Machine-learning estimates, not calculations

With surrogate r2SCAN+rVV10, we obtain for Fd-3m PrPt2(111) on Fm-3m Au(111) a work of separation per unit area of 2.84 J/m^2.

Calculations on P6/mmm YSi2(11-20) on Pm-3m HoHg(110) with surrogate r2SCAN+rVV10 yield a work of separation per unit area of 1.88 J/m^2.

Calculations on palladium monogermanide (011)/tetrapalladium sulfide (110) with surrogate r2SCAN+rVV10 yield a work of separation per unit area of 3.09 J/m^2.

Calculations on Fd-3m YIr2(100) on Fd-3m La2Sn2O7(100) with surrogate r2SCAN+rVV10 (remark: this method failed a lab check: work of separation) yield a work of separation per unit area of 3.97 J/m^2.

With surrogate r2SCAN+rVV10, we obtain for dinickel germanide (100)/bismuth iridate (100) a work of separation per unit area of 2.07 J/m^2.

Calculations on NbAu$_2$(11$\bar{2}$0)/tin disulfide (0001) with surrogate r2SCAN+rVV10 (remark: this method failed a lab check: work of separation) yield a work of separation per unit area of 1.31 J/m^2.

Calculations on the tin dioxide (110)–strontium(001) interface with surrogate r2SCAN+rVV10 (remark: this method failed a lab check: a work of adhesion's change between two substrates) yield an interface separation energy of 2.49 J/m^2.

Calculations on LaZn(100)/zinc aluminum selenide (100) with surrogate r2SCAN+rVV10 (remark: this method failed a lab check: work of separation) yield a work of separation per unit area of 1.86 J/m^2.